Approximate values: calculated results with some random noise added.

With approximate DFT-HSE06, the (4+/5+) charge transition level above the VBM for lanthanum-site aluminum neighboring oxygen-site nitrogen in A-type La2O3 (remark: Al_La–N_O(+5) may not be converged) is about 1.2 eV.
The approximate DFT-HSE06 (3-/-) charge transition level above the VBM for silicon-site carbon neighboring silicon-site phosphorus in beta-Si3N4 (P6_3/m) is about 4.39 eV.
Going by approximate PBE0, the (0/+) charge transition level above the VBM for indium-site silicon neighboring the fluorine interstitial in bixbyite In2O3 (remark: the host may rearrange around Si_In–F_i(+1); Si_In–F_i(0) is lower with its parts further apart; Si_In–F_i can rearrange into a lower defect) should be about 1.35 eV.
Turning to hafnium-site magnesium neighboring hafnium-site strontium in ordered Hf0.5Zr0.5O2 (Pc, an ordered alloy) (remark: the host may rearrange around Mg_Hf–Sr_Hf(+2); the host may rearrange around Mg_Hf–Sr_Hf(+1)), the approximate PBE0 (+/2+) charge transition level above the VBM amounts to 1.31 eV.
Approximate DFT-r2SCAN predicts the (3+/6+) charge transition level above the VBM for oxygen-site carbon neighboring an oxygen monovacancy in polar orthorhombic HfO2 (Pca2_1) (remark: the host may rearrange around C_O–v_O(+6); C_O–v_O(+6) may not be converged) to be 2.4 eV.
The short answer is that the approximate DFT-HSE06 (0/+) charge transition level above the VBM for oxygen-site carbon neighboring hafnium-site calcium in baddeleyite-type HfO2 (remark: the host may rearrange around C_O–Ca_Hf(+1)) is about 3.4 eV.
Q: What is the approximate DFT-r2SCAN (+/2+) charge transition level above the VBM for zirconium-site magnesium neighboring oxygen-site nitrogen in monoclinic ZrO2? A: 1.7 eV.
For a hafnium–oxygen divacancy in HfO2 (Pca2_1) (remark: v_Hf–v_O(-4) may not be converged; v_Hf–v_O(-6) may not be converged), the (6-/4-) charge transition level above the VBM at the approximate DFT-r2SCAN level of theory is about 5.63 eV.
What does approximate DFT-HSE06 give for the (0/+) charge transition level above the VBM of B on Si's site next to F on O's site in HfSiO4 (I41/amd)? about 0.32 eV.
For the (2-/0) charge transition level above the VBM for silicon-site arsenic neighboring oxygen-site fluorine in alpha-quartz SiO2 (P3_221), the approximate DFT-HSE06 value is about 6.86 eV.
Going by approximate DFT-r2SCAN, the (-/0) charge transition level above the VBM for hafnium-site barium neighboring hafnium-site lutetium in m-HfO2 (remark: the host may rearrange around Ba_Hf–Lu_Hf(0); the host may rearrange around Ba_Hf–Lu_Hf(-1)) should be 0.60 eV.
